{"formula": "Sr0.5Ba0.5HfO3–Pb0.5Sr0.5SnO3 heterointerface, strained to LaInO3 (001)", "xc": "an ML model of a dielectric-dependent hybrid + SOC", "remark": "this method failed a lab check", "CBO (Sr0.5Pb0.5SnO3 relative to Ba0.5Sr0.5HfO3) [eV]": -2.07}
{"formula": "amorphous Al0.68Si0.32O1.166N0.329", "xc": "ML-r2SCAN+rVV10", "remark": "a learned potential made the glass", "density ρ [g/cm³]": 2.97}
{"formula": "scandium nickel iridium silicide ScNiIrSi3", "sg": "No. 139", "xc": "ML-GGA-PBEsol", "shear modulus of elasticity [GPa]": 88}
{"formula": "EuZnLa5O10", "sg": "P21/c", "xc": "ML-r²SCAN", "formation energy [eV/atom]": -3.38}
{"formula": "lanthanum dioxycarbonate", "sg": "No. 15", "xc": "ML-r²SCAN", "ε_inf": 3.72}
{"formula": "amorphous Ge8Te92", "xc": "ML-r2SCAN+D3", "remark": "a learned potential made the glass", "formation energy per atom [eV/atom]": 0.11}
{"formula": "zirconium tantalum oxide Zr5Ta3O8", "sg": "No. 229", "case": "neutral O monovacancy, oxygen chemical potential at its upper limit", "xc": "ML-r²SCAN", "E_f [eV]": 5.18}
{"formula": "CaRuCuSi2", "sg": "I-4m2", "case": "(116) surface", "xc": "ML-RPBE", "RPBE adsorption energy of CH3 [eV]": 0.57}